Estimated by a model fitted to DFT

| Crystal | Functional | Work of separation W$_{sep}$ [J/m^2] |
|---|---|---|
| P63/mmc MoTe2(0001) on P3121 BiPO4(10-10) | ML-predicted r2SCAN+rVV10 | 0.13 |